Predictions of a model fitted to DFT for possibly hypothetical materials (not calculations)

compound  symmetry  method  estimated energy gap [eV]
MgAu2Zn2  I4/mmm  ML-r2SCAN  0.0
BaInAs  Fddd  ML-r2SCAN  0.0